Machine-learning estimates (not simulated directly):

film of Ir(111) on MoC(10−11) (tungsten carbide structure)
functional: ML-r2SCAN+rVV10
remark: this method failed a lab check
work of separation: 4.60 J/m2

film of CoAl(110) on LiNbO₃(11−20) (lithium niobate structure)
functional: ML-r2SCAN+rVV10
remark: this method failed a lab check
work of separation: 1.38 J/m2

film of Mg(0001) on Ga₂O₃(11−20) (corundum structure)
functional: ML-r2SCAN+rVV10
remark: this method failed a lab check
work of separation: 1.85 J/m2

Sr(001) on GeO2(0001) (quartz structure)
functional: ML-r2SCAN+rVV10
remark: this method failed a lab check
work of separation: 2.17 J/m2

TiN(001) on MoB2(10−14) (rhombohedral MoB2 structure)
functional: ML-r2SCAN+rVV10
remark: this method failed a lab check
work of separation: 2.14 J/m2

Pb(001) on HfC(110) (rock salt structure)
functional: ML-r2SCAN+rVV10
remark: this method failed a lab check
work of separation: 2.21 J/m2

film of Pt(001) on MoB₂(10−14) (rhombohedral MoB₂ structure)
functional: ML-r2SCAN+rVV10
remark: this method failed a lab check
work of separation: 4.45 J/m2

film of Pb(111) on KCl(110) (rock salt structure)
functional: ML-r2SCAN+rVV10
remark: this method failed a lab check
work of separation: 0.24 J/m2